ML estimates for known or invented materials (not calculations)

With ML-r²SCAN+rVV10, we obtain for I4/mmm TaNi₂(110) on F4̄3m BAs(100) a minimum distance across the interface d_min of 2.01 Å.